Neural-network predictions for possibly hypothetical materials:

LuY2AgO5 (space group P-6m2) was studied in ML-DFT (r2SCAN), where its ε_inf equals 4.2.